# Learned estimates of DFT results for possibly hypothetical materials

Calculations on cubic Ba₃ZnO₄ (310) (space group I4̄3d) with ML-r2SCAN+rVV10 yield an ionisation energy of 2.87 eV. With ML-RPBE, we obtain for monoclinic Ga₉Ge₂SiSbAs₅ (201) (space group Cm) a RPBE-calculated adsorption energy E_ads for OH of -0.28 eV. With ML-DFT (r2SCAN), we obtain for monoclinic Ba₂LiMg₃H₁₁ (space group C2/m) an effective hole mass of 1.15 m_0. With ML-DFT (r2SCAN), we obtain for amorphous Te58Hf42 oxide (remark: a learned potential made the glass) a static relative permittivity of 16.9. Calculations on amorphous SiAlON (29 at.% Si, 12.4 at.% Al, 22.2 at.% O and 36.3 at.% N) with ML-r2SCAN with HSE06's shift (remark: a learned potential made the glass; this method failed a lab check) yield a predicted Eg (Tauc) of 4.97 eV. Calculations on the GaAs₁₋ₓPₓ (x = 0.75)/In₀.₂₅Al₀.₇₅As₀.₅Sb₀.₅ interface, pseudomorphic on Ge(110) with ML-HSE06 + spin-orbit coupling (remark: this method failed a lab check) yield a VBM of the first layer relative to the second layer of -0.71 eV. With ML-r2SCAN+rVV10, we obtain for TiGe₂(010) [Fddd] on a PbSe(111) [Fm3̄m] substrate (remark: this method failed a lab check) a work of separation of 0.57 J/m². Calculations on amorphous silicon aluminum yttrium oxide (Al/(Si+Al+Y) = 0.44, Y/(Si+Al+Y) = 0.05) with ML-r2SCAN+rVV10 (remark: a learned potential made the glass) yield an energy of formation from the elements of -3.09 eV per atom. Calculations on amorphous As34Ga16S50 with ML-r2SCAN+D3 (remark: a learned potential made the glass) yield a form. energy of -0.26 eV per atom. Calculations on monoclinic K₄Cr₃Ti₃V₂O₁₆ (space group Cm) with ML-DFT (r2SCAN) yield an enthalpy of formation of -2.69 eV per atom. With ML-hybrid DFT (HSE06), we obtain for the (110) surface of Sr2PtIrO6 (space group C2/m) (from the bulk band edges) an ionisation energy of 4.69 eV. Calculations on Alᵢ migration in tetragonal GaAl₃Sb₄ (space group I4̄2m) (ion charge: 3, path: the easiest) with ML-HSE06 on a learned potential's paths yield a migration energy barrier of 0.83 eV. With ML-DFT (r2SCAN), we obtain for amorphous Fe-Si-Ni (32 at.% Si and 23 at.% Ni, balance Fe) (remark: a learned potential made the glass) an energy of formation from the elements of -0.18 eV per atom. With ML-DFT (r2SCAN), we obtain for orthorhombic SrNiSi₂ (110) (space group Cmcm) a workfunction of 2.53 eV. With ML-r2SCAN+rVV10, we obtain for the As(0001)–1L GaTe interface an energy per unit area to separate the interface into unrelaxed slabs of 0.21 J/m². Calculations on tetragonal Ba₃Ge₂ (space group P4/mbm) with ML-DFT (r2SCAN) yield a shear modulus G of 14.0 GPa. Calculations on orthorhombic Sc₈Fe₂SiGe₂ (space group Immm) with ML-DFT (PBEsol) yield a shear modulus G of 48.1 GPa. Calculations on trigonal La₆Al₂₁Ga₄Mo₃Ru₁₈ (space group P31m) with ML-DFT (r2SCAN) yield a bulk modulus of 134 GPa. With ML-r2SCAN+rVV10, we obtain for amorphous Al66Zr19Ge15 oxide (remark: a learned potential made the glass) a dens. of 3.94 g/cm3. With ML-DFT (r2SCAN), we obtain for amorphous As-Ge-Te-Se (29 at.% Ge, 13 at.% Te and 9 at.% Se, balance As) (remark: a learned potential made the glass) a static relative permittivity of 19.8. With ML-hybrid DFT (HSE06), we obtain for rhombohedral CaPd(CO₃)₂ (0001) (space group R3̄) (from the bulk band edges) an ionisation energy of 7.04 eV. With ML-r2SCAN+rVV10 with HSE06 band edges, we obtain for a Ni₃Ge(110) [Pm3̄m] contact on TbAsO₄(100) [I4₁/amd] (remark: this method failed a lab check; 4f levels left out) a Schottky barrier height for electrons of 1.70 eV. Calculations on amorphous Te-As-Ge-Si-Se (28 at.% As, 13 at.% Ge, 13 at.% Si and 6 at.% Se, balance Te) with ML-r2SCAN+D3 (remark: a learned potential made the glass) yield a predicted bandgap without tail states of 1.18 eV. Calculations on triclinic Mg₄Mn₅NbO₁₆ (001) (space group P1) with ML-DFT (r2SCAN) yield an E_surf of 0.94 J/m².